Surrogate-model predictions

Crystal, System, Method, Remark, Result
zinc-blende GaAs, nearest-neighbor pair of interstitial F and Re substituting for Ga, ML-estimated HSE06, shallow levels aren't counted, energy of the 0/-1 transition below the conduction band bottom 0.45 eV
monoclinic HfO2, nearest-neighbour configuration of substitutional In on the Hf site and Mo at a site normally held by Hf, ML-HSE06, shallow levels aren't counted, ε(+2/+1) measured down from the conduction band edge 5.54 eV